Predictions of a model fitted to DFT (not first-principles results)

[ML-r2SCAN+rVV10] amorphous Hf54Ta17Zn16Ti13 oxide (remark: a learned potential made the glass): density = 8.14 g/cm3
[ML-r2SCAN+rVV10] amorphous Ta97Al3 oxide (remark: a learned potential made the glass): density = 7.37 g/cm3
[ML-r2SCAN+rVV10] amorphous Hf56Au28Y16 oxide (remark: a learned potential made the glass): density = 8.92 g/cm3
[ML-r2SCAN+rVV10] amorphous Ta64Bi23Zn8Al5 oxide (remark: a learned potential made the glass): density = 7.75 g/cm3
[ML-r2SCAN+rVV10] melt-quenched amorphous Si0.51Ge0.35Zr0.14Ox (remark: a learned potential made the glass): density = 3.08 g/cm3
[ML-r2SCAN+rVV10] amorphous Al63B32Si5 oxynitride with 50% N (remark: a learned potential made the glass): density = 2.82 g/cm3
[ML-DFT (r2SCAN)] amorphous Fe47Co47B6 (remark: a learned potential made the glass): density = 8.11 g/cm3
[ML-r2SCAN+rVV10] melt-quenched amorphous silicon aluminum yttrium oxynitride (Si0.82Al0.14Y0.04O1.342N0.379) (remark: a learned potential made the glass): density = 2.66 g/cm3
[ML-r2SCAN+rVV10] amorphous B89Zn11 oxynitride with 22% N (remark: a learned potential made the glass): density = 2.29 g/cm3
[ML-r2SCAN+rVV10] melt-quenched amorphous Te0.47Si0.28Ge0.16Se0.09 (remark: a learned potential made the glass): density = 4.41 g/cm3
[ML-r2SCAN+rVV10] melt-quenched amorphous Al0.6Mg0.38La0.02O1.31 (remark: a learned potential made the glass): density = 3.13 g/cm3
[ML-DFT (r2SCAN)] amorphous Fe91B5Si4 (remark: a learned potential made the glass): density = 7.43 g/cm3